Estimated by a model fitted to DFT

Calculations on a rhombohedral KNdS2(0001)/rhombohedral antimony telluride (0001) stack with ML-predicted r2SCAN+rVV10 yield a work of separation (WoS) of 0.3 J/m2.
With ML-predicted r2SCAN+rVV10, we obtain for Fm-3m Na2Te(110) on Pm-3m RbAu(110) a work of separation (WoS) of 0.4 J/m2.
Calculations on a trigonal hafnium ditelluride (0001)/cubic MgAu(111) stack with ML-predicted r2SCAN+rVV10 yield a work of separation (WoS) of 0.8 J/m2.
Calculations on P4/mmm TiAlN2(001) [rock salt (100)] on Fm-3m ScSe(100) with ML-predicted r2SCAN+rVV10 yield a work of separation (WoS) of 0.9 J/m2.
Calculations on a monoclinic molybdenum dioxide (100)/α-Pt2Si(101) stack with ML-predicted r2SCAN+rVV10 yield a work of separation (WoS) of 1.1 J/m2.
Calculations on a C15 ZrW2(110)/orthorhombic lanthanum ferrite (100) stack with ML-predicted r2SCAN+rVV10 (remark: this method failed a lab check: work of separation) yield a work of separation (WoS) of 3 J/m2.
Calculations on a cubic Ca3BiN(110)/cubic rubidium telluride (110) stack with ML-predicted r2SCAN+rVV10 yield a work of separation (WoS) of 0.5 J/m2.
With ML-predicted r2SCAN+rVV10, we obtain for a CsCl-type SmRh(110)/tetragonal Nb3Si2(100) stack a work of separation (WoS) of 3.2 J/m2.
Calculations on Pnma CoB(110) on Fm-3m PbS(100) with ML-predicted r2SCAN+rVV10 (remark: this method failed a lab check: work of separation) yield a work of separation (WoS) of 1.7 J/m2.
Calculations on a rock-salt mercury polonide (100)/NaCl-type ThGe(100) stack with ML-predicted r2SCAN+rVV10 yield a work of separation (WoS) of 1.4 J/m2.
With ML-predicted r2SCAN+rVV10, we obtain for Fm-3m Al(111) on P-3m1 Ag2BaS2(10-11) (remark: this method failed a lab check: work of separation) a work of separation (WoS) of 0.9 J/m2.
Calculations on a cubic ruthenium aluminide (111)/CsCl-type SmRh(111) stack with ML-predicted r2SCAN+rVV10 yield a work of separation (WoS) of 4.2 J/m2.
With ML-predicted r2SCAN+rVV10, we obtain for the WSi-terminated W5Si3-type pentatungsten trisilicide (110)–ruthenium aluminide (110) interface (remark: this method has passed no lab check, and failed one on pairs that react) an interfacial cleavage energy of 4.8 J/m2.
With ML-predicted r2SCAN+rVV10, we obtain for an orthorhombic scandium monogermanide (010)/hexagonal AuSn(10-10) stack a work of separation (WoS) of 1.5 J/m2.
Calculations on an orthorhombic scandium monosilicide (111)/bcc sodium(100) stack with ML-predicted r2SCAN+rVV10 yield a work of separation (WoS) of 0.8 J/m2.
With ML-predicted r2SCAN+rVV10, we obtain for a tetragonal molybdenum dioxide (100)/hexagonal PtSb(10-10) stack a work of separation (WoS) of 0.4 J/m2.
With ML-predicted r2SCAN+rVV10, we obtain for a tetragonal hafnium dihydride (101)/Cu3Au-type PaIr3(110) stack a work of separation (WoS) of 3.9 J/m2.
With ML-predicted r2SCAN+rVV10, we obtain for P63/mmc Tc(10-10) on P-3m1 HfTe2(0001) a work of separation (WoS) of 1.4 J/m2.
Calculations on a rhombohedral nickel(II) sulfide (11-20)/monoclinic zirconia(110) stack with ML-predicted r2SCAN+rVV10 (remark: this method failed a lab check: work of separation) yield a work of separation (WoS) of 0.6 J/m2.
With ML-predicted r2SCAN+rVV10, we obtain for a triclinic HZO(001) [baddeleyite (001)]/Ruddlesden-Popper Ca3Ti2O7(110) stack a work of separation (WoS) of 2.2 J/m2.
With ML-predicted r2SCAN+rVV10, we obtain for a cubic MgAu(111)/wurtz-stannite Cu2HgSiSe4(010) stack (remark: this method failed a lab check: work of separation) a work of separation (WoS) of 0.9 J/m2.
Calculations on a rhombohedral RbLuS2(10-11)/γ-Li3PO4(100) stack with ML-predicted r2SCAN+rVV10 yield a work of separation (WoS) of 0.3 J/m2.
With ML-predicted r2SCAN+rVV10, we obtain for a hexagonal niobium diselenide (0001)/FeB-type zirconium monogermanide (010) stack a work of separation (WoS) of 1.5 J/m2.
With ML-predicted r2SCAN+rVV10, we obtain for a CrB-type nickel monoboride (110)/trigonal zirconium ditelluride (0001) stack a work of separation (WoS) of 1.1 J/m2.
With ML-predicted r2SCAN+rVV10, we obtain for a β-W(100)/chalcopyrite copper aluminum ditelluride (110) stack (remark: this method failed a lab check: work of separation) a work of separation (WoS) of 2.5 J/m2.
With ML-predicted r2SCAN+rVV10, we obtain for the ζ-Fe2N-type divanadium carbide (111)–cobalt(0001) interface (remark: this method has passed no lab check, and failed one on pairs that react) an interfacial cleavage energy of 3.9 J/m2.
Calculations on a tetragonal Nb5Se4(100)/rhombohedral bismuth(01-12) stack with ML-predicted r2SCAN+rVV10 yield a work of separation (WoS) of 0.6 J/m2.
With ML-predicted r2SCAN+rVV10, we obtain for a δ-Ni2Si(100)/monoclinic zinc tungstate (110) stack (remark: this method failed a lab check: work of separation) a work of separation (WoS) of 1.6 J/m2.
With ML-predicted r2SCAN+rVV10, we obtain for an orthorhombic dicobalt silicide (001)/tetragonal molybdenum dioxide (101) stack a work of separation (WoS) of 2.4 J/m2.
Calculations on a L12 trinickel silicide (111)/fcc nickel(100) stack with ML-predicted r2SCAN+rVV10 yield a work of separation (WoS) of 4.5 J/m2.
Calculations on AgMg(110) on TaN-ended TaN(10−11) (tungsten carbide structure) with ML-predicted r2SCAN+rVV10 (remark: this method has passed no lab check, and failed one on pairs that react) yield an interfacial cleavage energy of 2.4 J/m2.
Calculations on Cmcm Y3Ge4(001) on P42/mnm CoF2(100) with ML-predicted r2SCAN+rVV10 (remark: this method failed a lab check: work of separation) yield a work of separation (WoS) of 1.7 J/m2.